Machine-learning estimates, not calculations

At the surrogate r2SCAN+rVV10 level, Fd-3m LaMg2(111) on Pnma SrGd2O4(100) (remark: this method failed a lab check: work of separation) shows an ideal work of separation (W_sep) of 1.09 J/m^2.
According to surrogate r2SCAN+rVV10, the orthorhombic RuAs₂(010)/rhombohedral SrCN₂(011̄2) interface has an ideal work of separation (W_sep) of 0.62 J/m^2.
According to surrogate r2SCAN+rVV10, the fcc Pd(110)/cubic Si(111) interface (remark: this method failed a lab check: work of separation) has an ideal work of separation (W_sep) of 3.87 J/m^2.
At the surrogate r2SCAN+rVV10 level, the cubic TmMg(100)/anti-ThCr2Si2-type Gd₂BiO₂(001) interface shows an ideal work of separation (W_sep) of 3.18 J/m^2.